Learned estimates of DFT results for possibly hypothetical materials (not first-principles results)

Task: estimate the ML-r2SCAN meta-GGA result for CuCd2AlSe4 (Pc).
Answer: lattice contribution to the thermal conductivity at room temperature (directional average, single isotope per element, r2SCAN + BTE) 2.99 W/m-K

Q: What does ML-r2SCAN+rVV10 give for Cs6NaMnAs3P7 (Ima2) (at T = 300 K)?
A: The isotope-pure lattice thermal conductivity (LTC) is 0.41 W/m-K.

Task: estimate the ML-r2SCAN+rVV10 result for CoS6F2 (C2/m) (at T = 300 K).
Answer: isotope-pure lattice thermal conductivity (LTC) 1.70 W/m-K

Q: What does ML-r2SCAN meta-GGA give for Pb5(PO4)3F (P63/m) (at T = 300 K)?
A: The isotope-pure lattice thermal conductivity (LTC) is 0.74 W/m-K.

Q: What does ML-r2SCAN+U give for SrFe2GeO6 (R3) (at 300 K)?
A: The isotope-pure lattice thermal conductivity (LTC) is 4.8 W/m-K.

Task: estimate the ML-r2SCAN+rVV10 result for Ra2Ca6HfZr3S16 (I4/mmm) (at T = 300 K).
Answer: isotope-pure lattice thermal conductivity (LTC) 1.66 W/m-K

Task: estimate the ML-r2SCAN meta-GGA result for TlLaF4 (Pnma) (temperature: 300).
Answer: lattice contribution to the thermal conductivity at room temperature (directional average, single isotope per element, r2SCAN + BTE) 1.05 W/m-K

Q: What does ML-r2SCAN meta-GGA give for CaMn2SiO4(OH)4 (I41/a) (at 300 K)?
A: The isotope-pure lattice thermal conductivity (LTC) is 4.1 W/m-K.

Task: estimate the ML-r2SCAN meta-GGA result for Li6V2PN3O6 (Cc).
Answer: lattice contribution to the thermal conductivity at room temperature (directional average, single isotope per element, r2SCAN + BTE) 7.4 W/m-K

Q: What does ML-r2SCAN+rVV10 give for CaMg4Si2Se6S3 (P3) (at 300 K)?
A: The isotope-pure lattice thermal conductivity (LTC) is 1.34 W/m-K.

Task: estimate the ML-r2SCAN+rVV10 result for VHg2AlTe4 (Cmm2) (at T = 300 K).
Answer: isotope-pure lattice thermal conductivity (LTC) 0.68 W/m-K

Q: What does ML-r2SCAN meta-GGA give for CaBi2ZrS6 (R-3m) (at T = 300 K)?
A: The isotope-pure lattice thermal conductivity (LTC) is 2.18 W/m-K.

Task: estimate the ML-r2SCAN+U result for Dy2Zr2O7 (Fd-3m) (at T = 300 K).
Answer: isotope-pure lattice thermal conductivity (LTC) 1.56 W/m-K

Q: What does ML-r2SCAN meta-GGA give for Ho3CuGeS7 (P63) (at T = 300 K)?
A: The isotope-pure lattice thermal conductivity (LTC) is 1.79 W/m-K.

Task: estimate the ML-r2SCAN meta-GGA result for Mg2Zn3SeS4 (I-4m2) (temperature: 300).
Answer: lattice contribution to the thermal conductivity at room temperature (directional average, single isotope per element, r2SCAN + BTE) 14.1 W/m-K

Q: What does ML-r2SCAN meta-GGA give for Na2Ti6O13 (disodium hexatitanate) (C2/m) (at T = 300 K)?
A: The isotope-pure lattice thermal conductivity (LTC) is 2.07 W/m-K.

Q: What does ML-r2SCAN meta-GGA give for ordered Ba0.2Ca0.8O (R-3m) (temperature: 300)?
A: The lattice contribution to the thermal conductivity at room temperature (directional average, single isotope per element, r2SCAN + BTE) is 4.5 W/m-K.

Q: What does ML-r2SCAN meta-GGA give for NaCu2Si2AgHg2S8 (I-4) (at T = 300 K)?
A: The isotope-pure lattice thermal conductivity (LTC) is 0.52 W/m-K.

Task: estimate the ML-r2SCAN+U result for Sr4Sn7As8PbO32 (Pmm2) (at T = 300 K).
Answer: isotope-pure lattice thermal conductivity (LTC) 1.26 W/m-K

Task: estimate the ML-r2SCAN meta-GGA result for SrCe2CoS5 (I4/mcm) (at 300 K).
Answer: isotope-pure lattice thermal conductivity (LTC) 1.05 W/m-K

Q: What does ML-r2SCAN meta-GGA give for GaCr3Se5 (C2/m) (temperature: 300)?
A: The lattice contribution to the thermal conductivity at room temperature (directional average, single isotope per element, r2SCAN + BTE) is 2.08 W/m-K.

Q: What does ML-r2SCAN+rVV10 give for BaTeSe3 (Pnma) (at 300 K)?
A: The isotope-pure lattice thermal conductivity (LTC) is 0.66 W/m-K.

Q: What does ML-r2SCAN+rVV10 give for La3HoSb4S12 (Pm)?
A: The lattice contribution to the thermal conductivity at room temperature (directional average, single isotope per element, r2SCAN + BTE) is 1.14 W/m-K.

Task: estimate the ML-r2SCAN+rVV10 result for Bi2SeO2 (Pnma) (temperature: 300).
Answer: lattice contribution to the thermal conductivity at room temperature (directional average, single isotope per element, r2SCAN + BTE) 1.24 W/m-K

Task: estimate the ML-r2SCAN meta-GGA result for SnGeNb2(PO4)6 (R3) (temperature: 300).
Answer: lattice contribution to the thermal conductivity at room temperature (directional average, single isotope per element, r2SCAN + BTE) 1.49 W/m-K

Task: estimate the ML-r2SCAN meta-GGA result for KMgF3 (potassium trifluoromagnesate) (Pnma) (temperature: 300).
Answer: lattice contribution to the thermal conductivity at room temperature (directional average, single isotope per element, r2SCAN + BTE) 3.7 W/m-K

Task: estimate the ML-r2SCAN+U result for Mg3CoO4 (Pmn21) (at T = 300 K).
Answer: isotope-pure lattice thermal conductivity (LTC) 42 W/m-K

Task: estimate the ML-r2SCAN+rVV10 result for BaAu2C2 (P-3m1) (at 300 K).
Answer: isotope-pure lattice thermal conductivity (LTC) 6.0 W/m-K

Task: estimate the ML-r2SCAN meta-GGA result for Mg2ZnTcRuO9 (R3) (at T = 300 K).
Answer: isotope-pure lattice thermal conductivity (LTC) 4.3 W/m-K

Task: estimate the ML-r2SCAN+rVV10 result for Ag2CdGeTe4 (R3).
Answer: lattice contribution to the thermal conductivity at room temperature (directional average, single isotope per element, r2SCAN + BTE) 0.65 W/m-K

Task: estimate the ML-r2SCAN+U result for Ga4Cr2O9 (P-3c1) (at T = 300 K).
Answer: isotope-pure lattice thermal conductivity (LTC) 13.5 W/m-K

Q: What does ML-r2SCAN+rVV10 give for InPSe2S2 (P1) (at T = 300 K)?
A: The isotope-pure lattice thermal conductivity (LTC) is 2.98 W/m-K.